Values estimated by a neural network for materials that may not exist (not first-principles results)

ML-r2SCAN+U run on GeSO₄(100) slab [Pnma], from the bulk band edges finished: ionization potential = 8.98 eV
ML-r2SCAN+rVV10 run on ordered Mg₀.₅Zn₀.₅Se(213) slab [I4̄2d], from the bulk band edges finished: ionization potential = 6.34 eV
ML-HSE run on Si₃As₂S₃(103̄) slab [P2₁/c], from the bulk band edges finished: ionization potential = 6.24 eV
ML-r²SCAN run on Y₁₀Ta₄O₂₅(010) slab [Pm], from the bulk band edges finished: ionization potential = 5.82 eV
ML-HSE run on ZnGeAs₂(001) slab [I4̄2d], from the bulk band edges finished: ionization potential = 5.28 eV
ML-HSE run on RaTiO₃(100) slab [P4mm], from the bulk band edges finished: ionization potential = 5.81 eV
ML-r²SCAN run on BaCa(O2)2 [C2/m], (010) surface, from the bulk band edges finished: ionization potential = 3.88 eV
ML-r2SCAN+rVV10 run on Sr₂SiC₂(001) slab [P2₁/c], from the bulk band edges finished: ionization potential = 2.66 eV
ML-r2SCAN+rVV10 run on Si₇H₆CuNb₂N₄O₇(1̄11) slab [P1̄], from the bulk band edges finished: ionization potential = 4.98 eV
ML-r²SCAN run on Si₄₁C₃₉(001) slab [Cm], from the bulk band edges finished: ionization potential = 5.33 eV
ML-HSE run on CaV₂O₆(100) slab [C2/c], from the bulk band edges finished: ionization potential = 9.70 eV
ML-r2SCAN+U run on KMn₈O₁₆(101̄7) slab [R3̄m], from the bulk band edges finished: ionization potential = 6.15 eV
ML-HSE run on PbCeV2O8 [I-4], (102) surface, from the bulk band edges finished: ionization potential = 7.27 eV
ML-HSE run on SrFeF₄(001) slab [I4/mcm], from the bulk band edges finished: ionization potential = 6.39 eV
ML-HSE run on K₃LaCe₂S₆(403̄) slab [C2/m], from the bulk band edges finished: ionization potential = 4.22 eV
ML-HSE run on Mg5ZnS6 [C2/m], (10-1) surface, from the bulk band edges finished: ionization potential = 5.81 eV
ML-r²SCAN run on LiHoO2 [I41/amd], (101) surface, from the bulk band edges (remark: 4f levels left out) finished: ionization potential = 5.69 eV
ML-HSE run on SrCuO₂(101̄7) slab [R3̄m], from the bulk band edges finished: ionization potential = 4.62 eV
ML-HSE run on BaTa₂O₆·4H₂O(001) slab [P1̄], from the bulk band edges finished: ionization potential = 7.61 eV
ML-HSE run on TlCaYCl₆(101̄2) slab [P3̄1c], from the bulk band edges finished: ionization potential = 7.63 eV
ML-r²SCAN run on K₂SrNb₆Cl₁₈(112̄3) slab [R3̄], from the bulk band edges finished: ionization potential = 5.15 eV
ML-r²SCAN run on GdZnAsO(100) slab [P4/nmm], from the bulk band edges finished: ionization potential = 3.87 eV
ML-r²SCAN run on Ba₂SeO₅(112̄2) slab [P31m], from the bulk band edges finished: ionization potential = 5.00 eV
ML-r2SCAN+rVV10 run on MgZn₈As₂Se₆(100) slab [Imm2], from the bulk band edges finished: ionization potential = 5.52 eV
ML-r2SCAN+rVV10 run on ZnS(112̄0) slab [R3m], from the bulk band edges finished: ionization potential = 6.35 eV
ML-HSE run on BaMg₂GaO₄F(100) slab [I4/mcm], from the bulk band edges finished: ionization potential = 6.48 eV
ML-r2SCAN+rVV10 run on Ca₂GeSe₂S₂(101̄) slab [P2₁/m], from the bulk band edges finished: ionization potential = 4.81 eV
ML-HSE run on C₁₀H₁₇NO(010) slab [P1̄], from the bulk band edges finished: ionization potential = 5.50 eV
ML-HSE run on HgGa₂SiSb₄(102) slab [I4̄2m], from the bulk band edges finished: ionization potential = 4.74 eV
ML-HSE run on AgI [P63mc], (11-20) surface, from the bulk band edges finished: ionization potential = 6.41 eV
ML-r²SCAN run on MgZrSiO₅(130) slab [C2/c], from the bulk band edges finished: ionization potential = 7.77 eV
ML-HSE run on Sr₂TlPaO₆(111) slab [Fm3̄m], from the bulk band edges finished: ionization potential = 5.35 eV